# Neural-network predictions for materials that may not exist (not simulated directly)

Task: estimate the ML-r²SCAN and r²SCAN+rVV10 result for orthorhombic Ag2SrGeS4 [Ama2].
Answer: static relative permittivity 11

Task: estimate the ML-r²SCAN with HSE06 band edges result for a S_N center in monoclinic Al7GaN8 [Cm] (remark: further charges may be stable).
Answer: (−/0) CTL above the VBM 5.0 eV

Q: What does ML-HSE give for a (1 0 0)-oriented surface of monoclinic ThCu2Ba2Te5 [C2/m] (from the bulk band edges)?
A: The ionization potential (IP) is 4.9 eV.

Q: What does ML-r²SCAN+U, with HSE06's ε∞ give for CoFe3V2(PO4)6 [P1]?
A: The static relative permittivity is 10.